Ga2O3(100) (C2/m) on IrSb3(110) (Im-3) was studied in ML-r2SCAN+rVV10 with HSE06 band edges, where its barrier height for holes going from Ga2O3 to IrSb3 equals -3.65 eV.

Within ML-r2SCAN, Ca2SiSe4 (space group Pnma) is found to have an optical dielectric constant calculated with r2SCAN of 4.65.

Within ML-r2SCAN with HSE06 band edges, a substitutional Cl impurity at the O site (ClO) in double perovskite Ba2InSbO6 (remark: further charges may be stable) is found to have an E(+1/0) - E_VBM of 2.60 eV.

amorphous Sb18Ge14Te61Se7 was studied in ML-r2SCAN (remark: a learned potential made the glass), where its DC dielectric constant equals 34.5.

Within ML-r2SCAN and r2SCAN+rVV10, Mg4GeS6 (space group Cc, monoclinic) is found to have a total (electronic + ionic) dielectric constant of 8.9.

CdNi2O4 (space group Pbcm, orthorhombic) was studied in ML-r2SCAN+U, where its conduction-band effective mass equals 1.25 m0.

Within ML-r2SCAN, YZn12/Si(110) is found to have an interface energy per unit area of 0.93 J m-2.

NbNi6Sn6O19 (space group I-42m) was studied in ML-r2SCAN, where its intraband plasma frequency equals 1.54 eV.

An interstitial H atom (H_i) in Cu2CdGeSeS3 (space group Cm, monoclinic) was studied in an ML model of the study of a defect (r2SCAN, against HSE06's band edges) (remark: further charges may be stable), where its E_f(defect) at E_F = (E_V + E_C)/2 for the most favorable chemical potentials equals 1.57 eV.

Within ML-r2SCAN+rVV10, EuMg5Sb4 (space group P-3m1, trigonal) is found to have a bulk modulus B of 44.1 GPa.

amorphous Nb70Lu30 oxide was studied in ML-r2SCAN+rVV10 (remark: a learned potential made the glass), where its density (d) equals 5.64 g/cm³.

iridium containing dissolved bromine at 900 kelvin was studied in ML-r2SCAN, where its free energy of solute segregation to grain boundaries equals -1.72 eV.

Within ML-r2SCAN, Y5Zn4Si (space group P4/mmm, tetragonal) is found to have a bulk modulus B of 68 GPa.

Within ML-r2SCAN with HSE06 band edges, ZrAs/Si(111) (remark: this method failed a lab check) is found to have an electron Schottky barrier of 0.25 eV.

glassy calcium titanium lanthanum oxide (Ti/(Ca+Ti+La) = 0.36, La/(Ca+Ti+La) = 0.27) was studied in ML-r2SCAN+rVV10 (remark: a learned potential made the glass), where its E_form equals -3.45 eV per atom.

Within ML-r2SCAN with HSE06 band edges, a S interstitial (S_i) in Li3AlS3 (space group Pnma, orthorhombic) (remark: further charges may be stable) is found to have an E(+1/0) - E_VBM of 0.79 eV.